ML estimates (not first-principles results)

ML-r2SCAN with hybrid band edges gives amorphous Nb0.6Hf0.4O1.4N0.6 on monolayer MoS2 (remark: a learned potential made the glass; this method failed a lab check) a conduction band offset (CBO, barrier for electrons) of 0.44 eV.

ML-r2SCAN with hybrid band edges gives a Nb0.9Ti0.1O2.45/Si gate stack (remark: a learned potential made the glass; this method failed a lab check) a conduction band offset (CBO, barrier for electrons) of 0.17 eV.

ML-r2SCAN with hybrid band edges predicts that a Ga0.7Y0.3O1.5/Ga2AsP gate stack (remark: a learned potential made the glass; this method failed a lab check) has a conduction band offset (CBO, barrier for electrons) of 0.16 eV.

ML-r2SCAN with hybrid band edges gives a SrZrO3/single-layer MoS2 gate stack (remark: a learned potential made the glass; this method failed a lab check) a conduction band offset (CBO, barrier for electrons) of 3.44 eV.

ML-r2SCAN with hybrid band edges gives a Sc0.6Ga0.4O1.5/3C-SiC gate stack (remark: a learned potential made the glass; this method failed a lab check) a conduction band offset (CBO, barrier for electrons) of 1.87 eV.

ML-r2SCAN with hybrid band edges gives amorphous Al0.7Ga0.3O1.5 on Ge (remark: a learned potential made the glass; this method failed a lab check) a conduction band offset (CBO, barrier for electrons) of 1.76 eV.

ML-r2SCAN with hybrid band edges gives a Be0.6Ti0.4O1.4/single-layer WSe2 gate stack (remark: a learned potential made the glass; this method failed a lab check) a conduction band offset (CBO, barrier for electrons) of 0.52 eV.

ML-r2SCAN with hybrid band edges predicts that a Nd0.7Al0.3O1.09N0.27/4H-SiC gate stack (remark: a learned potential made the glass; this method failed a lab check; 4f levels left out) has a conduction band offset (CBO, barrier for electrons) of 0.16 eV.

ML-r2SCAN with hybrid band edges predicts that a La2O3/InAlAs2 gate stack (remark: a learned potential made the glass; this method failed a lab check) has a conduction band offset (CBO, barrier for electrons) of 1.81 eV.

ML-r2SCAN with hybrid band edges gives a Si0.7B0.3O1.85/InGaAs2 gate stack (remark: a learned potential made the glass; this method failed a lab check) a conduction band offset (CBO, barrier for electrons) of 4.88 eV.

ML-r2SCAN with hybrid band edges predicts that a Zr0.8Mg0.2O1.8/GaN gate stack (remark: a learned potential made the glass; this method failed a lab check) has a conduction band offset (CBO, barrier for electrons) of 1.46 eV.

ML-r2SCAN with hybrid band edges predicts that amorphous Nd0.6Y0.4O0.91N0.39 on InGaAs2 (remark: a learned potential made the glass; this method failed a lab check; 4f levels left out) has a conduction band offset (CBO, barrier for electrons) of 1.74 eV.

ML-r2SCAN with hybrid band edges predicts that a Mg0.7Sc0.3O1.15/4H-SiC gate stack (remark: a learned potential made the glass; this method failed a lab check) has a conduction band offset (CBO, barrier for electrons) of 0.24 eV.

ML-r2SCAN with hybrid band edges predicts that a Zn0.6Dy0.4O0.87P0.22/Ge gate stack (remark: a learned potential made the glass; this method failed a lab check; 4f levels left out) has a conduction band offset (CBO, barrier for electrons) of 1.41 eV.

ML-r2SCAN with hybrid band edges gives a HfTiO4/GaAs gate stack (remark: a learned potential made the glass; this method failed a lab check) a conduction band offset (CBO, barrier for electrons) of 1.09 eV.

ML-r2SCAN with hybrid band edges predicts that an AlO1.09N0.27/single-layer WS2 gate stack (remark: a learned potential made the glass; this method failed a lab check) has a conduction band offset (CBO, barrier for electrons) of 1.63 eV.

ML-r2SCAN with hybrid band edges predicts that amorphous Ba0.8La0.2O1.9 on 4H-SiC (remark: a learned potential made the glass; this method failed a lab check) has a conduction band offset (CBO, barrier for electrons) of -0.07 eV.

ML-r2SCAN with hybrid band edges predicts that a Hf0.6Sc0.4O1.31N0.33/single-layer WS2 gate stack (remark: a learned potential made the glass; this method failed a lab check) has a conduction band offset (CBO, barrier for electrons) of 1.88 eV.

ML-r2SCAN with hybrid band edges predicts that a Sc0.8Tm0.2O1.09N0.27/GaN gate stack (remark: a learned potential made the glass; this method failed a lab check; 4f levels left out) has a conduction band offset (CBO, barrier for electrons) of 1.26 eV.

ML-r2SCAN with hybrid band edges gives a La0.8Zr0.2O1.37N0.15/GaN gate stack (remark: a learned potential made the glass; this method failed a lab check) a conduction band offset (CBO, barrier for electrons) of 1.44 eV.

ML-r2SCAN with hybrid band edges gives amorphous Si0.8Ta0.2O2.1 on GaAs (remark: a learned potential made the glass; this method failed a lab check) a conduction band offset (CBO, barrier for electrons) of 2.65 eV.

ML-r2SCAN with hybrid band edges gives a B0.9Al0.1O1.5/InAs gate stack (remark: a learned potential made the glass; this method failed a lab check) a conduction band offset (CBO, barrier for electrons) of 5.11 eV.

ML-r2SCAN with hybrid band edges predicts that a Ba0.8Sc0.2O1.1/InAs gate stack (remark: a learned potential made the glass; this method failed a lab check) has a conduction band offset (CBO, barrier for electrons) of 2.63 eV.

ML-r2SCAN with hybrid band edges predicts that amorphous Ti0.8Si0.2O1.2 on 4H-SiC (remark: a learned potential made the glass; this method failed a lab check) has a conduction band offset (CBO, barrier for electrons) of -0.05 eV.

ML-r2SCAN with hybrid band edges predicts that a CaGeO3/GaN gate stack (remark: a learned potential made the glass; this method failed a lab check) has a conduction band offset (CBO, barrier for electrons) of 1.27 eV.

ML-r2SCAN with hybrid band edges gives an Al0.8Sc0.2O1.5/Ge gate stack (remark: a learned potential made the glass; this method failed a lab check) a conduction band offset (CBO, barrier for electrons) of 2.92 eV.

ML-r2SCAN with hybrid band edges gives a GaO1.29N0.14/Si3Ge gate stack (remark: a learned potential made the glass; this method failed a lab check) a conduction band offset (CBO, barrier for electrons) of -0.44 eV.

ML-r2SCAN with hybrid band edges gives an AlO0.33N0.78/SiGe gate stack (remark: a learned potential made the glass; this method failed a lab check) a conduction band offset (CBO, barrier for electrons) of 1.34 eV.

ML-r2SCAN with hybrid band edges gives a ZrTe2/GaN gate stack (remark: a learned potential made the glass; this method failed a lab check) a conduction band offset (CBO, barrier for electrons) of 0.89 eV.

ML-r2SCAN with hybrid band edges predicts that a La0.8Hf0.2O1.6/GaN gate stack (remark: a learned potential made the glass; this method failed a lab check) has a conduction band offset (CBO, barrier for electrons) of 1.79 eV.

ML-r2SCAN with hybrid band edges, after melting in r2SCAN predicts that a Ga0.9La0.1O1.5/SiGe gate stack (remark: this method failed a lab check) has a conduction band offset (CBO, barrier for electrons) of 0.10 eV.

ML-r2SCAN with hybrid band edges predicts that a Nd0.7Dy0.3O1.5/single-layer MoS2 gate stack (remark: a learned potential made the glass; this method failed a lab check; 4f levels left out) has a conduction band offset (CBO, barrier for electrons) of 3.44 eV.